These calculated values have been blurred a little, so none is exact.

The approximate r2SCAN+rVV10 with HSE06 band edges value of the VBM of the film relative to the substrate for orthorhombic LaOS(111)/tetragonal InGaP2(100) [zincblende (110)] is 0.1 eV.
The approximate PBE0 value of the (0/-1) thermodynamic transition level above the valence band edge for Al on La's site in hexagonal La2O3 (P-3m1) is 5.4 eV.
For diffusion of boron-site calcium via boron vacancies in zincblende BN (charge state -4), the migration energy (Em) for three-dimensional transport at the approximate r2SCAN level of theory is about 3.84 eV.
Going by approximate HSE06, the metastable (-1/-2) thermodynamic transition level above the valence band edge for the Sc_Zr–Sc_Zr pair in monoclinic ZrO2 should be 1.11 eV.
When a Σ3(112) grain boundary in Cu with C in hole 1, in a 2-fold cell is treated with approximate r2SCAN (Ansatz, relaxing), the segregation energy per defect is -0.90 eV.
As for orthorhombic GaO2H(100)/tetragonal CdZnTe2(001) [zincblende (100)], the VBM of the film relative to the substrate with approximate r2SCAN+rVV10 with HSE06 band edges comes out at about -3.96 eV.
The ΔG_seg at grain boundaries that approximate r2SCAN assigns to Tl in Ni at 500 K is -0.74 eV.
